Surrogate-model predictions

Ru(i), q = +1 in 3C-SiC was studied in ML-r2SCAN, where its kinetic barrier to long-range diffusion equals 2.24 eV.

Within surrogate HSE06, C at a site normally held by O and one I atom in place of a host O atom side by side in polar orthorhombic HfO2 (remark: shallow levels aren't counted) is found to have a distance of the +5/+3 level below the conduction band of 3.53 eV.